Surrogate-model predictions

Calculations on hexagonal PtSb (10-10) grown on orthorhombic KCuO2 (010) with estimated r2SCAN+rVV10 (remark: this method failed a lab check: work of separation) yield an interface separation energy of 0.4 J/m2.
Calculations on fcc Ni (100) grown on D022 NbGa3 (001) with estimated r2SCAN+rVV10 yield an interface separation energy of 4.2 J/m2.
With estimated r2SCAN+rVV10, we obtain for CsCl-type LiTl (111) grown on wurtzite CuI (0001)B (remark: this method failed a lab check: work of separation) an interface separation energy of 0.5 J/m2.
With estimated r2SCAN+rVV10, we obtain for rhombohedral SrSn2As2 (0001) grown on cubic TmAu (100) an interface separation energy of 1.7 J/m2.
With estimated r2SCAN+rVV10, we obtain for Pna21 ZnCl2(010) on I-42d CuAlS2(110) an interface separation energy of 0.7 J/m2.
Calculations on trigonal TiTe2 (0001) grown on rhombohedral RbTmS2 (10-14) with estimated r2SCAN+rVV10 (remark: this method failed a lab check: work of separation) yield an interface separation energy of 0.3 J/m2.
With estimated r2SCAN+rVV10, we obtain for bcc Ra (110) grown on tetragonal CuGaS2 (110) (remark: this method failed a lab check: work of separation) an interface separation energy of 1.5 J/m2.
Calculations on fluorite-type PtIn2 (111) grown on fcc Au (100) with estimated r2SCAN+rVV10 yield an interface separation energy of 2 J/m2.
With estimated r2SCAN+rVV10, we obtain for orthorhombic Ti6Ge5 (110) grown on hexagonal Cr2AlC (0001) an interface separation energy of 4.7 J/m2.
Calculations on cementite-type Cr3C (011) grown on MAX-phase V2GaC (0001) with estimated r2SCAN+rVV10 yield an interface separation energy of 5.6 J/m2.
Calculations on tetragonal TiSb2 (101) grown on tetragonal PdHg (111) with estimated r2SCAN+rVV10 yield an interface separation energy of 2.1 J/m2.
With estimated r2SCAN+rVV10, we obtain for cubic SrMg (100) grown on tetragonal Mo5Si3 (100) an interface separation energy of 2.7 J/m2.
Calculations on fcc Pt (100) grown on orthorhombic Cu2GeTe3 (121) with estimated r2SCAN+rVV10 yield an interface separation energy of 3 J/m2.
With estimated r2SCAN+rVV10, we obtain for V (110) on top of SrO (001) (rock salt type) (remark: this method failed a lab check: a work of adhesion's change between two substrates) a work of interfacial separation per unit area of 1.3 J/m2.
With estimated r2SCAN+rVV10, we obtain for orthorhombic ZrTe5 (010) grown on bcc W (111) an interface separation energy of 1.9 J/m2.
With estimated r2SCAN+rVV10, we obtain for cubic Ni3Ge (100) grown on SiO2 (001) (P41212) (remark: this method failed a lab check: work of separation) an interface separation energy of 2.5 J/m2.
Calculations on CsCl-type TbZn (110) grown on rhombohedral RbSmO2 (10-14) with estimated r2SCAN+rVV10 (remark: this method failed a lab check: work of separation) yield an interface separation energy of 1.1 J/m2.
With estimated r2SCAN+rVV10, we obtain for Cmcm ZrSi2(021) on P6/mmm HfB2(10-11) an interface separation energy of 2.9 J/m2.
Calculations on ZrSi2-type HfGe2 (001) grown on tetragonal MoO2 (101) with estimated r2SCAN+rVV10 yield an interface separation energy of 2.1 J/m2.
With estimated r2SCAN+rVV10, we obtain for cubic NbO (100) grown on hexagonal WN (10-12) an interface separation energy of 4.7 J/m2.
Calculations on P4/nmm CuMnAs(100) on Cmc21 Mg2PN3(100) with estimated r2SCAN+rVV10 (remark: this method failed a lab check: work of separation) yield an interface separation energy of 1.2 J/m2.
With estimated r2SCAN+rVV10, we obtain for orthorhombic GdAlO3 (110) grown on monoclinic ZnSiO3 (100) an interface separation energy of 2.1 J/m2.
Calculations on trigonal SrMg2N2 (10-11) grown on cubic PrN (100) with estimated r2SCAN+rVV10 yield an interface separation energy of 1.3 J/m2.
With estimated r2SCAN+rVV10, we obtain for Fm-3m Pt(100) on Fd-3m LaRh2(111) an interface separation energy of 3.9 J/m2.
With estimated r2SCAN+rVV10, we obtain for Im-3m Nb(110) on I41/amd ScVO4(101) (remark: this method failed a lab check: work of separation) an interface separation energy of 2.4 J/m2.
Calculations on Fm-3m GeTe(110) on Pmmm KAuO2(001) with estimated r2SCAN+rVV10 yield an interface separation energy of 0.3 J/m2.
Calculations on orthorhombic Pt2Ge3 (001) grown on bcc Mo (110) with estimated r2SCAN+rVV10 yield an interface separation energy of 3.7 J/m2.
Calculations on tetragonal Th2N2Te (101) grown on tetragonal BaTe2 (112) with estimated r2SCAN+rVV10 yield an interface separation energy of 0.8 J/m2.
Calculations on Sn (100) on top of B-terminated Mo2B (001) (CuAl2 type) with estimated r2SCAN+rVV10 (remark: this method has passed no lab check, and failed one on pairs that react) yield a work of interfacial separation per unit area of 1.9 J/m2.
Calculations on tetragonal Nb5Ge3 (110) grown on monoclinic Lu2WO6 (101) with estimated r2SCAN+rVV10 (remark: this method failed a lab check: work of separation) yield an interface separation energy of 2.4 J/m2.
Calculations on cubic YMg (100) grown on rhombohedral CdCN2 (01-12) with estimated r2SCAN+rVV10 (remark: this method failed a lab check: work of separation) yield an interface separation energy of 2.4 J/m2.
With estimated r2SCAN+rVV10, we obtain for I4/mmm SrGa4(103) on P-3m1 La2O3(0001) (remark: this method failed a lab check: work of separation) an interface separation energy of 0.9 J/m2.